Compound; Symmetry; Theory; Vibrational free energy (298 K) [meV/atom]
Ga6GeRb; P-3m1; ML-DFT-r2SCAN; -43